Estimates for ideal, clean interfaces

Q: What does surrogate r²SCAN+rVV10 give for P63/mmc TiSe(10-10) on Fm-3m TiN(100)?
A: The work of separation is 0.7 J/m².

Task: estimate the surrogate r²SCAN+rVV10 result for Be(0001) on MoSi2(110) (molybdenum disilicide structure) (remark: this method has passed no lab check, and failed one on pairs that react).
Answer: work of separation 2.81 J/m²

Q: What does surrogate r²SCAN+rVV10 give for the HfSiS(001) [P4/nmm]/NiF$_{2}$(100) [P4$_{2}$/mnm] interface (remark: this method failed a lab check: work of separation)?
A: The work of separation is 0.43 J/m².

Q: What does surrogate r²SCAN+rVV10 give for the Mg(10$\bar{1}$0) [P6$_{3}$/mmc]/GaS(0001) [P6$_{3}$/mmc] interface (remark: this method failed a lab check: work of separation)?
A: The work of separation is 0.39 J/m².

Task: estimate the surrogate r²SCAN+rVV10 result for the TbAs(100) [Fm$\bar{3}$m]/HoS(100) [Fm$\bar{3}$m] interface.
Answer: work of separation 0.95 J/m²

Q: What does surrogate r²SCAN+rVV10 give for the Ru(10$\bar{1}$1) [P6$_{3}$/mmc]/Li(110) [Im$\bar{3}$m] interface?
A: The work of separation is 2.68 J/m².

Q: What does surrogate r²SCAN+rVV10 give for the Ir$_{2}$P(100) [Fm$\bar{3}$m]/Ti$_{3}$SiC$_{2}$(0001) [P6$_{3}$/mmc] interface?
A: The work of separation is 6.53 J/m².

Task: estimate the surrogate r²SCAN+rVV10 result for Pm-3m RuAl(100) on P-3m1 Sb2Te(0001).
Answer: work of separation 3.45 J/m²

Q: What does surrogate r²SCAN+rVV10 give for Cmcm Pd3Te2(110) on P6322 Ni3N(11-21)?
A: The work of separation is 2.44 J/m².

Q: What does surrogate r²SCAN+rVV10 give for the Ag(110) [Fm$\bar{3}$m]/BaAg$_{5}$(0001) [P6/mmm] interface?
A: The work of separation is 1.89 J/m².

Q: What does surrogate r²SCAN+rVV10 give for the LuRh$_{2}$(110) [Fd$\bar{3}$m]/RbAlF$_{4}$(001) [P4/mbm] interface (remark: this method failed a lab check: work of separation)?
A: The work of separation is 0.28 J/m².

Task: estimate the surrogate r²SCAN+rVV10 result for the BaMg$_{2}$Sb$_{2}$(0001) [P$\bar{3}$m1]/CaO(100) [Fm$\bar{3}$m] interface.
Answer: work of separation 0.78 J/m²

Q: What does surrogate r²SCAN+rVV10 give for the PtGe(001) [Pnma]/LaMg$_{3}$(100) [Fm$\bar{3}$m] interface?
A: The work of separation is 2.69 J/m².

Q: What does surrogate r²SCAN+rVV10 give for the Ni$_{3}$Se$_{2}$(01$\bar{1}$2) [R32]/ZrGe$_{2}$(021) [Cmcm] interface?
A: The work of separation is 1.76 J/m².

Q: What does surrogate r²SCAN+rVV10 give for the As$_{2}$Se$_{3}$(010) [P2$_{1}$/c]/LuNiSb(110) [F$\bar{4}$3m] interface?
A: The work of separation is 1.27 J/m².

Q: What does surrogate r²SCAN+rVV10 give for the Ag$_{2}$F(10$\bar{1}$0) [P$\bar{3}$m1]/YB$_{4}$(100) [P4/mbm] interface?
A: The work of separation is 2.41 J/m².